* LiBaSrBiSe (space group P63mc): ML-r²SCAN and HSE06 static relative permittivity 14.6
* a-Hf0.8Zr0.2O1.22As0.52/Ge: ML-r²SCAN with hybrid band edges (remark: a learned potential made the glass; this method failed a lab check) electron tunneling barrier 1.72 eV